Estimated by a model fitted to DFT

monoclinic ZrO2 (P21/c), complex of tellurium substituting for oxygen and an extra, interstitial oxygen atom; ML-predicted HSE06 (remark: shallow levels aren't counted); +2/0 charge-state transition energy above the VBM: 2.2 eV
orthorhombic Si2N2O, one Sc atom in place of a host Si atom next to N substituting for O; ML-estimated HSE06 (remark: shallow levels aren't counted); 0/-1 level, VBM-referenced: 1.87 eV